Estimated by a model fitted to DFT

P212121 ZnO2H2(010) deposited on R-3m Ba2PCl(0001) | ML-predicted r2SCAN+rVV10 | work of separation 0.9 J/m²
Fm-3m Pt(111) deposited on Pm-3m YPd3(110) | ML-predicted r2SCAN+rVV10 | work of separation 3.4 J/m²
P63/mmc Os(10-11) deposited on P4/mmm MnPt(101) | ML-predicted r2SCAN+rVV10 | work of separation 4.8 J/m²
P3112 V6C5(0001) deposited on P63/mmc V2AlC(0001) | ML-predicted r2SCAN+rVV10 | work of separation 7.1 J/m²
R-3m PdCoO2(01-15) deposited on Pm-3m NbRh3(100) | ML-predicted r2SCAN+rVV10 | work of separation 3.9 J/m²
Fm-3m TbAs(100) deposited on R3m ZrCl2(0001) | ML-predicted r2SCAN+rVV10 (remark: this method failed a lab check: work of separation) | work of separation 0.3 J/m²
I4/m Nb4N5(001) deposited on Fm-3m TaC(100) | ML-predicted r2SCAN+rVV10 | work of separation 2.2 J/m²
Ba(110) on Al-ended Ti2AlN(0001) (211 MAX structure) | ML-predicted r2SCAN+rVV10 (remark: this method has passed no lab check, and failed one on pairs that react) | work of separation 1.5 J/m²
Cmcm Pd3S(110) on P42/mnm IrO2(110) | ML-predicted r2SCAN+rVV10 | work of separation 2.2 J/m²
Cmc21 Ge2ON2(100) deposited on Fm-3m Rb2Se(110) | ML-predicted r2SCAN+rVV10 | work of separation 1.4 J/m²
Fd-3m Bi2Ru2O7(111) deposited on R-3m Bi3Se4(0001) | ML-predicted r2SCAN+rVV10 | work of separation 0.7 J/m²
Fm-3m HoAs(100) on Cmmm Ta5B6(010) | ML-predicted r2SCAN+rVV10 | work of separation 2.2 J/m²
I41/amd Mo2N(100) on Pnma Sr2Ge(001) | ML-predicted r2SCAN+rVV10 (remark: this method failed a lab check: work of separation) | work of separation 1.6 J/m²
Pt(001) bonded to Ta2C(01−12) (anti-CdI2 structure) | ML-predicted r2SCAN+rVV10 (remark: this method has passed no lab check, and failed one on pairs that react) | work of separation 5.3 J/m²
Fe(110) on LaInO3(001) (orthorhombic perovskite structure) | ML-predicted r2SCAN+rVV10 (remark: this method failed a lab check: a work of adhesion's change between two substrates) | work of separation 2.2 J/m²
I4/mmm HfH2(101) deposited on P42/mnm FeF2(101) | ML-predicted r2SCAN+rVV10 (remark: this method failed a lab check: work of separation) | work of separation 1.7 J/m²
P63/mmc ScTe(10-11) deposited on Fm-3m Pd(111) | ML-predicted r2SCAN+rVV10 | work of separation 3.7 J/m²
Fm-3m NaF(100) deposited on P-4m2 CdZnTe2(001) [zincblende (100)] | ML-predicted r2SCAN+rVV10 | work of separation 0.4 J/m²
P-3m1 TiSe2(0001) deposited on I4/mmm Gd2BiO2(101) | ML-predicted r2SCAN+rVV10 | work of separation 0.9 J/m²
Cmcm NiB(110) deposited on P42/mnm CoGa3(001) | ML-predicted r2SCAN+rVV10 | work of separation 3 J/m²
P4/nmm TaMoN(001) deposited on P21/m TaS3(10-2) | ML-predicted r2SCAN+rVV10 | work of separation 0.8 J/m²
P42/mnm MoO2(100) deposited on Pm-3m HoTl(110) | ML-predicted r2SCAN+rVV10 | work of separation 2.5 J/m²
P63/mmc Mg(10-11) deposited on Fm-3m SrF2(110) | ML-predicted r2SCAN+rVV10 (remark: this method failed a lab check: work of separation) | work of separation 0.5 J/m²
Pm-3m Fe4N(100) deposited on P-6m2 GaSe(0001) | ML-predicted r2SCAN+rVV10 (remark: this method failed a lab check: work of separation) | work of separation 1.3 J/m²
P63/mmc Ti3Al(0001) deposited on P4/nmm SrHCl(001) | ML-predicted r2SCAN+rVV10 (remark: this method failed a lab check: work of separation) | work of separation 0.7 J/m²
Fm-3m Co(100) on I4/mmm ZrH2(101) | ML-predicted r2SCAN+rVV10 | work of separation 3.1 J/m²
Fm-3m Ir(100) deposited on Cmcm ZrSi2(001) | ML-predicted r2SCAN+rVV10 | work of separation 5.1 J/m²
P63/mmc Dy(0001) deposited on Pnma Cr3C(011) | ML-predicted r2SCAN+rVV10 | work of separation 3.7 J/m²
P-3m1 MgBe2N2(0001) deposited on P-3m1 Ba5Ta4O15(0001) | ML-predicted r2SCAN+rVV10 | work of separation 0.8 J/m²
Fd-3m YIr2(100) deposited on F-43m CdS(110) | ML-predicted r2SCAN+rVV10 (remark: this method failed a lab check: work of separation) | work of separation 1.8 J/m²
Pm-3n Nb3Au(111) deposited on Pm-3m TiTc(100) | ML-predicted r2SCAN+rVV10 | work of separation 5.4 J/m²
P63/mmc Co(0001) deposited on P-4m2 InGaSb2(112) [zincblende (110)] | ML-predicted r2SCAN+rVV10 (remark: this method failed a lab check: work of separation) | work of separation 1.9 J/m²